Surrogate-model predictions

ML-predicted r²SCAN+rVV10 gives Ni<sub>3</sub>S<sub>2</sub>(10-11) grown on TiAlN<sub>2</sub>(001) [rock salt (100)] a work of separation of 2.24 J/m². ML-predicted r²SCAN+rVV10 predicts that Fd-3m TiW(111) [bcc (111)] on Fd-3m HfMo2(100) has a work of separation of 5.34 J/m².